Fm-3m Li2Se(110) on P4/mmm K2PtCl4(001) by ML-r²SCAN+rVV10 with HSE06 band edges → valence band discontinuity ΔE<sub>v</sub> (positive if higher in Li<sub>2</sub>Se) 0.67 eV
Ca<sub>2</sub>Ge(100)/ZnWO<sub>4</sub>(010) heterojunction by ML-r²SCAN+rVV10 with HSE06 band edges → valence band discontinuity ΔE<sub>v</sub> (positive if higher in Ca<sub>2</sub>Ge) 4.10 eV
Dy<sub>2</sub>O<sub>3</sub>(110)/ZnSiN<sub>2</sub>(100) heterojunction by ML-r²SCAN+rVV10 with HSE06 band edges (remark: 4f levels left out) → valence band discontinuity ΔE<sub>v</sub> (positive if higher in Dy<sub>2</sub>O<sub>3</sub>) -1.12 eV
trigonal La<sub>2</sub>O<sub>3</sub>(0001)/Cu<sub>2</sub>SiSe<sub>3</sub>(010) heterojunction by ML-r²SCAN+rVV10 with HSE06 band edges → valence band discontinuity ΔE<sub>v</sub> (positive if higher in La<sub>2</sub>O<sub>3</sub>) -2.52 eV
LaNbO<sub>4</sub>(110)/BaSnO<sub>3</sub>(110) heterojunction, coincidence cell 2 by ML-r²SCAN+rVV10 with HSE06 band edges → valence band discontinuity ΔE<sub>v</sub> (positive if higher in LaNbO<sub>4</sub>) 0.52 eV
MgPSe<sub>3</sub>(0001)/BaS(100) heterojunction by ML-r²SCAN+rVV10 with HSE06 band edges → valence band discontinuity ΔE<sub>v</sub> (positive if higher in MgPSe<sub>3</sub>) -1.46 eV
CsF(100)/CuInSe<sub>2</sub>(110) heterojunction, coincidence cell 2 by ML-r²SCAN+rVV10 with HSE06 band edges → valence band discontinuity ΔE<sub>v</sub> (positive if higher in CsF) -3.22 eV
Sr<sub>2</sub>Ta<sub>2</sub>O<sub>7</sub>(010)/Cu<sub>2</sub>O(110) heterojunction by ML-r²SCAN+rVV10 with HSE06 band edges → valence band discontinuity ΔE<sub>v</sub> (positive if higher in Sr<sub>2</sub>Ta<sub>2</sub>O<sub>7</sub>) -3.08 eV
AlInAs<sub>2</sub>(112) [zincblende (110)]/MoO<sub>3</sub>(100) heterojunction by ML-r²SCAN+rVV10 with HSE06 band edges → valence band discontinuity ΔE<sub>v</sub> (positive if higher in AlInAs<sub>2</sub>) 2.79 eV
P-3m1 CaCd2P2(0001) on Pmc21 AlGaN2(100) [wurtzite (11-20)] by ML-r²SCAN+rVV10 with HSE06 band edges → valence band discontinuity ΔE<sub>v</sub> (positive if higher in CaCd<sub>2</sub>P<sub>2</sub>) 1.45 eV
Si<sub>3</sub>Ge(110) [diamond structure (100)]/PbSb<sub>2</sub>O<sub>6</sub>(10-12) heterojunction by ML-r²SCAN+rVV10 with HSE06 band edges → valence band discontinuity ΔE<sub>v</sub> (positive if higher in Si<sub>3</sub>Ge) 2.32 eV
LiZnP(110)/cubic C(111) heterojunction, coincidence cell 3 by ML-r²SCAN+rVV10 with HSE06 band edges → valence band discontinuity ΔE<sub>v</sub> (positive if higher in LiZnP) 0.28 eV
BaSnO<sub>3</sub>(100)/SrO<sub>2</sub>(001) heterojunction by ML-r²SCAN+rVV10 with HSE06 band edges → valence band discontinuity ΔE<sub>v</sub> (positive if higher in BaSnO<sub>3</sub>) -0.37 eV
NdAlO<sub>3</sub>(0001)/SnS(100) heterojunction by ML-r²SCAN+rVV10 with HSE06 band edges (remark: 4f levels left out) → valence band discontinuity ΔE<sub>v</sub> (positive if higher in NdAlO<sub>3</sub>) -3.26 eV
LaSeF(0001)/ZnO(10-10) heterojunction by ML-r²SCAN+rVV10 with HSE06 band edges → valence band discontinuity ΔE<sub>v</sub> (positive if higher in LaSeF) 1.41 eV
Ag<sub>3</sub>PSe<sub>4</sub>(110)/Ca<sub>2</sub>V<sub>2</sub>O<sub>7</sub>(101) heterojunction, coincidence cell 3 by ML-r²SCAN+rVV10 with HSE06 band edges → valence band discontinuity ΔE<sub>v</sub> (positive if higher in Ag<sub>3</sub>PSe<sub>4</sub>) 2.52 eV